Machine-learning estimates, not calculations

## Pm-3m AuZn(110) on P63/mmc Ti(0001)
ML-estimated r²SCAN+rVV10 results
work of separation (WoS): 3.86 J/m2

## cubic Ca(100)/cubic Cu(110) junction
ML-estimated r²SCAN+rVV10 results
work of separation (WoS): 2.26 J/m2

## Al(111)–Ni2Si(101) interface
ML-estimated r²SCAN+rVV10 results
remark: this method has passed no lab check, and failed one on pairs that react
interfacial cleavage energy: 3.13 J/m2

## cubic Fe(110)/hexagonal CuScO2(10-10) junction
ML-estimated r²SCAN+rVV10 results
remark: this method failed a lab check: work of separation
work of separation (WoS): 1.87 J/m2

## tetragonal PtS(112)/tetragonal MgF2(100) junction
ML-estimated r²SCAN+rVV10 results
work of separation (WoS): 0.32 J/m2

## orthorhombic Ca2Sn(001)/rhombohedral Ga2O3(01-12) junction
ML-estimated r²SCAN+rVV10 results
work of separation (WoS): 1.6 J/m2

## cubic Ge(110)/cubic Cu3TaS4(110) junction
ML-estimated r²SCAN+rVV10 results
work of separation (WoS): 0.99 J/m2

## hexagonal Ru(0001)/tetragonal CuGaTe2(110) junction
ML-estimated r²SCAN+rVV10 results
remark: this method failed a lab check: work of separation
work of separation (WoS): 2.2 J/m2

## cubic GaAs(100)/cubic Cu3TaSe4(100) junction
ML-estimated r²SCAN+rVV10 results
work of separation (WoS): 0.88 J/m2

## tetragonal CrO2(100)/cubic Pb(111) junction
ML-estimated r²SCAN+rVV10 results
work of separation (WoS): 1.06 J/m2

## hexagonal FeSn(10-10)/cubic NdTe(100) junction
ML-estimated r²SCAN+rVV10 results
work of separation (WoS): 1.54 J/m2

## rhombohedral La2GeI2(0001)/rhombohedral RbHoO2(10-14) junction
ML-estimated r²SCAN+rVV10 results
work of separation (WoS): 0.29 J/m2

## hexagonal YSi2(11-20)/orthorhombic ZrPtGe(101) junction
ML-estimated r²SCAN+rVV10 results
work of separation (WoS): 2.45 J/m2

## trigonal CaMg2Bi2(0001)/orthorhombic CaZrO3(010) junction
ML-estimated r²SCAN+rVV10 results
work of separation (WoS): 1.26 J/m2

## P6/mmm LaZn5(10-10) on R-3c AlF3(11-20)
ML-estimated r²SCAN+rVV10 results
remark: this method failed a lab check: work of separation
work of separation (WoS): 1.07 J/m2

## cubic MgAg(100)/cubic CuCl(100) junction
ML-estimated r²SCAN+rVV10 results
remark: this method failed a lab check: work of separation
work of separation (WoS): 1.29 J/m2

## hexagonal GaN(11-20)/rhombohedral BiAlO3(11-20) junction
ML-estimated r²SCAN+rVV10 results
work of separation (WoS): 1.91 J/m2

## Al3Sc(111)–Si2N2O(110) interface
ML-estimated r²SCAN+rVV10 results
remark: this method failed its lab check
interfacial cleavage energy: 1.88 J/m2

## trigonal Cs2PtC2(11-20)/hexagonal AlN(11-20) junction
ML-estimated r²SCAN+rVV10 results
work of separation (WoS): 0.71 J/m2

## monoclinic Ir4Si5(001)/cubic ThN(100) junction
ML-estimated r²SCAN+rVV10 results
work of separation (WoS): 2.67 J/m2

## hexagonal Cd(0001)/hexagonal WC(10-11) junction
ML-estimated r²SCAN+rVV10 results
work of separation (WoS): 2.15 J/m2

## tetragonal Gd2BiO2(001)/tetragonal CaHI(001) junction
ML-estimated r²SCAN+rVV10 results
remark: this method failed a lab check: work of separation
work of separation (WoS): 0.78 J/m2

## Cmcm FeAl6(001) on I4/mcm Ni2B(101)
ML-estimated r²SCAN+rVV10 results
work of separation (WoS): 4.06 J/m2

## Pm-3m LaMg(110) on P-4m2 Si3Ge(110) [diamond structure (100)]
ML-estimated r²SCAN+rVV10 results
remark: this method failed a lab check: work of separation
work of separation (WoS): 2.71 J/m2